Learned estimates of DFT results for real and hypothetical materials:

compound, symmetry, theory, remark, result
CsNH₂SO₃, "Pnma, No. 62", ML-r²SCAN, -, modulus of rigidity (G) 8.3 GPa
"cubic PbSe(111) on trigonal SrMg₂Sb₂(0001), fit 2", -, ML-r²SCAN+rVV10 with HSE06 band edges, -, VBO (PbSe relative to SrMg₂Sb₂) -0.19 eV
HgSr₂O₂Br₂, "C2/m, No. 12", ML-r²SCAN+rVV10, -, electron effective mass m* 0.50 m0
Cu(111)/CaF₂(111) (fluorite type) interface, -, ML-r²SCAN+rVV10, this method failed a lab check, work of separation (WoS) 0.43 J/m2
glassy Mo₂₁Si₅₄C₁₉H₆ (density 2.540 g/cm³), -, ML-r²SCAN+rVV10, a learned potential made the glass, E-modulus 181 GPa
amorphous Bi36Zr31Al17Si16 oxide, -, ML-r²SCAN+rVV10, a learned potential made the glass, mass per unit volume 5.98 g/cm3
PbTl₆I₈, "P-1, No. 2", ML-r²SCAN+rVV10, -, formation enthalpy -0.71 eV/atom
B1 MgO(100) on β-SiB₃(010), -, ML-r²SCAN+rVV10 with HSE06 band edges, -, VBO (MgO relative to SiB₃) -1.83 eV